Values estimated by a neural network for materials that may not exist (not first-principles results).

formula & space group & case & theory & mean of the two principal surface stresses (tension positive) [N/m] \\
\hline
orthorhombic MnSi & Pnma, #62 & (001) surface & ML-r2SCAN meta-GGA & 0.50 \\